ML estimates for materials that may not exist.

With ML-DFT-r2SCAN, we obtain for Sb4Cu2Se (space group C2/m) a maximum Drude plasma frequency of 5.00 eV. With ML-DFT-r2SCAN, we obtain for MnFe5Ge6 (space group Cmmm, orthorhombic) a maximum Drude plasma frequency of 2.72 eV. With ML-DFT-r2SCAN, we obtain for AgPtWAu (space group Cmcm, orthorhombic) a maximum Drude plasma frequency of 5.69 eV. With ML-DFT-r2SCAN, we obtain for Li2Y3Cu17Sn3Pt3 (space group Ibam, orthorhombic) a maximum Drude plasma frequency of 4.34 eV. Calculations on PdPtGe6 (space group P4/mmm, tetragonal) with ML-DFT-r2SCAN yield a maximum Drude plasma frequency of 5.98 eV. With ML-r2SCAN+rVV10, we obtain for CaLa2O2 (space group I4/mmm, tetragonal) a maximum Drude plasma frequency of 2.83 eV. With ML-DFT-r2SCAN, we obtain for La2Ir2Sn (space group C2/c, monoclinic) a maximum Drude plasma frequency of 2.66 eV. Calculations on ZrRhPtIn (space group Pmmm, orthorhombic) with ML-DFT-r2SCAN yield a maximum Drude plasma frequency of 4.55 eV. With ML-DFT-r2SCAN, we obtain for Ti4Mn5Al (space group P4/m, tetragonal) a maximum Drude plasma frequency of 4.09 eV. With ML-DFT-r2SCAN, we obtain for Mg6Ag5Ta (space group Immm) a maximum Drude plasma frequency of 4.82 eV. With ML-r2SCAN+rVV10, we obtain for Y6Hg2Te4Pt2S (space group I4mm, tetragonal) a maximum Drude plasma frequency of 2.64 eV. With ML-DFT-r2SCAN, we obtain for Ca2GdPdO6 (space group P2_1/c, monoclinic) a maximum Drude plasma frequency of 1.05 eV. With ML-DFT-r2SCAN, we obtain for Cu4TeSe2S (space group I-4, tetragonal) a maximum Drude plasma frequency of 4.39 eV. Calculations on U4Hf5P10 (space group C2/m, monoclinic) with ML-DFT-r2SCAN yield a maximum Drude plasma frequency of 2.48 eV. Calculations on ThPd2Au (space group R-3m, rhombohedral) with ML-DFT-r2SCAN yield a maximum Drude plasma frequency of 4.72 eV. With ML-DFT-r2SCAN, we obtain for Li21Ga2Ni9Sb7Te29 (space group Pmn2_1, orthorhombic) a maximum Drude plasma frequency of 1.27 eV.